Formula  Symmetry  Functional  Result
Be2CuCo  Pbca  ML-r2SCAN meta-GGA  plasma energy 3.60 eV
Nb5AlRu6  Immm  ML-r2SCAN meta-GGA  plasma energy 3.40 eV
Rh2Y2La3  C2/m  ML-r2SCAN meta-GGA  plasma energy 2.53 eV
Ni2ZnV6Al7Ca6  Cmmm  ML-r2SCAN meta-GGA  plasma energy 1.92 eV
Zn2Pd3La2  Cmcm  ML-r2SCAN meta-GGA  plasma energy 3.18 eV
Pr3Sr9Ge8C8  P21/m  ML-r2SCAN meta-GGA  plasma energy 1.82 eV
Mn2Pt2Ni2InAl  P-4m2  ML-r2SCAN meta-GGA  plasma energy 6.11 eV
Ir3La6Cl2  C2/m  ML-r2SCAN meta-GGA  plasma energy 1.94 eV
Ta2Nb2Rh  I4/mmm  ML-r2SCAN meta-GGA  plasma energy 4.94 eV
Se6Ir5Zn  Cmmm  ML-r2SCAN meta-GGA  plasma energy 2.95 eV
SrMg2Zn4  I4/mmm  ML-r2SCAN meta-GGA  plasma energy 5.29 eV
Rh5MnV4  P4/mmm  ML-r2SCAN meta-GGA  plasma energy 4.51 eV
MnFe2Ru5  Pbam  ML-r2SCAN meta-GGA  plasma energy 3.27 eV
La2Ag3Zn  Pmm2  ML-r2SCAN meta-GGA  plasma energy 3.99 eV
Cr2B2IrC4  Imm2  ML-r2SCAN meta-GGA  plasma energy 3.07 eV
La4Pd5Au2  P2/m  ML-r2SCAN meta-GGA  plasma energy 3.06 eV
AuPt16Ag3Cu6In2  R-3m  ML-r2SCAN meta-GGA  plasma energy 4.65 eV
Os3ZrAu3  Pnnm  ML-r2SCAN meta-GGA  plasma energy 3.76 eV
TiCo2Al5  I4/mmm  ML-r2SCAN, from the Fermi surface  mean plasma energy ħω_p 3.15 eV
Ru3PuN  Pm-3m  ML-r2SCAN meta-GGA  plasma energy 4.38 eV
PtPdMgHf  C2/m  ML-r2SCAN meta-GGA  plasma energy 4.55 eV
Ti4Mn2Cu9Pd9  R3m  ML-r2SCAN meta-GGA  plasma energy 2.69 eV
AuPd15SnFeLu  I4/mmm  ML-r2SCAN meta-GGA  plasma energy 3.74 eV
AlVCrB  P-6m2  ML-r2SCAN meta-GGA  plasma energy 2.83 eV